Values estimated by a neural network

Task: estimate the ML-DFT (r2SCAN) result for monoclinic Zn2TeO5 (space group P21).
Answer: mean electron effective mass 0.31 m_e

Task: estimate the ML-r²SCAN+rVV10 result for monoclinic Rb2CaAg2(SCN)6·2H2O (space group P21/c).
Answer: mean electron effective mass 1.36 m_e

Q: What does ML-r²SCAN+U give for orthorhombic Co2CdO4 (space group Imma)?
A: The mean electron effective mass is 1.18 m_e.

Q: What does ML-r²SCAN+rVV10 give for orthorhombic HgCdPBr (space group Pmc21)?
A: The mean electron effective mass is 0.221 m_e.

Task: estimate the ML-r²SCAN+rVV10, without spin-orbit coupling, over all directions result for rhombohedral In3GaSb4S4 (space group R-3).
Answer: mean electron effective mass 0.238 m_e

Task: estimate the ML-r²SCAN+rVV10 result for tetragonal Fr2HgCl2F2 (space group I4/mmm).
Answer: mean electron effective mass 0.54 m_e

Q: What does ML-DFT (r2SCAN) give for orthorhombic LiZn2BSe4 (space group Pnma)?
A: The mean electron effective mass is 0.31 m_e.

Task: estimate the ML-r²SCAN+U result for trigonal Ra3MnSb2O9 (space group P-3m1).
Answer: mean electron effective mass 0.213 m_e

Q: What does ML-r²SCAN+rVV10 give for Mg2AgAlPo4 (space group P-62m)?
A: The mean electron effective mass is 0.095 m_e.

Task: estimate the ML-DFT (r2SCAN) result for K2Li12Te7 (space group P-3).
Answer: mean electron effective mass 0.58 m_e

Task: estimate the ML-HSE06 with spin-orbit coupling where it matters, over all directions result for monoclinic Pb(SCN)2 (space group C2/c).
Answer: mean electron effective mass 0.87 m_e

Q: What does ML-r²SCAN+rVV10 give for triclinic C10H4O4Pb (space group P-1)?
A: The mean electron effective mass is 3.8 m_e.

Q: What does ML-r²SCAN+rVV10 give for orthorhombic BaCr2Se4 (space group Pmmn)?
A: The mean electron effective mass is 1.11 m_e.

Task: estimate the ML-r²SCAN+rVV10 result for C6H15SSb (space group P31c).
Answer: mean electron effective mass 1.47 m_e

Q: What does ML-DFT (r2SCAN) give for CsGdF4 (space group P21/m)?
A: The mean electron effective mass is 12.9 m_e.

Q: What does ML-DFT (r2SCAN) give for tetragonal KRbBaIrO4 (space group I-4m2)?
A: The mean electron effective mass is 5.5 m_e.

Q: What does ML-DFT (r2SCAN) give for tetragonal CaMgAlPN4 (space group I-4)?
A: The mean electron effective mass is 0.57 m_e.

Q: What does ML-DFT (r2SCAN) give for Tl2In2SiSe4 (space group Cm)?
A: The mean electron effective mass is 0.35 m_e.

Task: estimate the ML-r²SCAN+rVV10 result for LiCdPSe4 (space group I-4).
Answer: mean electron effective mass 1.04 m_e

Q: What does ML-r²SCAN+rVV10, without spin-orbit coupling, over all directions give for monoclinic RbTlSiS3 (space group P21/c)?
A: The mean electron effective mass is 0.99 m_e.

Task: estimate the ML-r²SCAN+U+rVV10 result for rhombohedral Mg14CdMnO16 (space group R3).
Answer: mean electron effective mass 0.37 m_e

Task: estimate the ML-r²SCAN+rVV10 result for rhombohedral Cs12RbCaBiBr9Cl9 (space group R3m).
Answer: mean electron effective mass 2.9 m_e

Task: estimate the ML-r²SCAN+U+rVV10 result for CoNiF3 (space group P-1).
Answer: mean electron effective mass 9.1 m_e

Q: What does ML-DFT (r2SCAN) give for monoclinic KGeO(AsO4) (space group C2/c)?
A: The mean electron effective mass is 0.39 m_e.